ML estimates for possibly hypothetical materials (not calculations).

Calculations on NbVO2Cl4 [P1] with ML-DFT-r2SCAN yield a mh of 20 m_0.
Calculations on C3H7CdF2NO2 [P42/nnm] with ML-r2SCAN+rVV10 yield a mh of 3.2 m_0.
Calculations on C2H7B7ClIP2 [P21/c] with ML-r2SCAN+rVV10 yield a mh of 6 m_0.
With ML-r2SCAN+U, we obtain for SrCoGe2O6 [P-1] a mh of 15 m_0.
With ML-DFT-r2SCAN, we obtain for K9Rb3Ba8Pu4O24 [P2/c] a mh of 26 m_0.
With ML-DFT-r2SCAN, we obtain for GaVF6 [R3m] a mh of 23 m_0.
With ML-r2SCAN+rVV10, without spin-orbit coupling, averaged at 300 K, over all directions, we obtain for Ba2Ga2SiP2N8 [Pm] an average hole effective mass of 1.7 m_0.
With ML-r2SCAN+rVV10, we obtain for CdSeS [P213] a mh of 0.7 m_0.
Calculations on AlOF [P41212] with ML-DFT-r2SCAN yield a mh of 2.6 m_0.
Calculations on Sn2VF6 [P42/mmc] with ML-r2SCAN+U yield a mh of 23 m_0.
With ML-DFT-r2SCAN, we obtain for YSbO4 [I41/a] a mh of 6 m_0.
With ML-r2SCAN+U, we obtain for Fe5Cu3Rh4W2O18 [P21] a mh of 15 m_0.
With ML-r2SCAN+rVV10, we obtain for C14H12CoF2O6 [P21/c] a mh of 23 m_0.
With ML-r2SCAN+rVV10, we obtain for Ba2Ca3Sn5Te5Se5 [Cm] a mh of 0.27 m_0.
With ML-r2SCAN+rVV10, we obtain for Ba3Cd2S7 [C2/c] a mh of 2.3 m_0.
With ML-r2SCAN+U, we obtain for Na3Co(CO3)(PO4) [P21] a mh of 20 m_0.